Estimates, from a fitted model

Columns: ML-estimated lattice thermal conductivity [W/(m K)]; ML-estimated thermal conductivity [W m⁻¹ K⁻¹]; ML-estimated average atomic volume [Å³/atom]; ML-estimated polycrystalline Young's modulus [gigapascals]
Eu<sub>0.96</sub>Fe<sub>4</sub>Bi<sub>2.388</sub>Sb<sub>9.552</sub>: 1.2 1.23 23.2 110
Ta<sub>5</sub>AlSn<sub>2</sub>: 5.3 10.2 18.10 210
Ba5In2Sb6: 0.72 0.84 36.9 48
CrSF: 8 7.1 15.22 80
AlNi0.05Co0.95Sn: 3.6 18.1 16.64 160
tetragonal CuNbSeO [P4/nmm, no. 129]: 2.5 2.52 14.78 120
GaAs<sub>0.69</sub>Sb<sub>0.31</sub>: 16 12.1 24.3 100
Li<sub>0.95</sub>Cu<sub>0.05</sub>: 3.8 63 20.2 11
ZrSe: 8 6.3 19.92 160
PtSb<sub>2</sub>Se<sub>5</sub>: 1.7 1.53 24.7 46
Sr<sub>3</sub>Sn<sub>2</sub>As<sub>4</sub>: 1.5 1.30 29.0 66
Ba2Ga5As5: 1.8 1.63 25.1 72
rhombohedral GeBiTe<sub>3</sub> [R-3, no. 148]: 0.75 0.74 32.4 38
Ba<sub>0.92</sub>Fe<sub>3.8</sub>Ru<sub>0.2</sub>Sb<sub>12.04</sub>: 1.8 1.73 23.0 130
B<sub>2</sub>TeRu<sub>2</sub>: 12 18.4 13.56 210
Co<sub>12</sub>B<sub>2</sub>As<sub>7</sub>: 3.3 2.29 11.79 190